Estimates, from a fitted model

# ML-estimated Debye θ [K]
TaRh: 312
TaPtS5 (tantalum platinum sulfide): 228
V0.8Nb0.2 intermetallic: 328
Re1 Rh2 Te2: 177
Al0.8806Pt0.046Au0.916F0.1554 (aluminum platinum gold fluoride): 221
monoclinic Ba3Mn2P4 (barium manganese phosphide) (P21): 271
CaCu2Sb2 (calcium copper antimonide): 234
CeNi2As0.3Ge1.7: 306
Er5Bi3 intermetallic: 186
Pr2 Pt7 Sb4: 192
TaSnSe2 (tantalum tin selenide): 193
FeSb (iron antimonide): 315
HoN6 (holmium nitride): 318
La2Bi: 181
Ba2 F2 Ga2 O1 Ti2: 278
Li2IrPb intermetallic: 210
tetragonal La2CoGa8 intermetallic (P4/mmm): 316
CrTe4Pd: 191
Ni0.186Al0.744B2 (nickel aluminum boride): 885
CaO6 (calcium oxide): 310
Hf0.85Ni2Ge2.15 (hafnium nickel germanide): 318
K0.6Cs2.4Sb2Au3: 115
Mn0.85Be0.15F2 (manganese beryllium fluoride): 409
CuSbSeO: 267